1. CdSc2Se4 in I-42m: ML-r²SCAN+rVV10 formation energy -1.44 eV/atom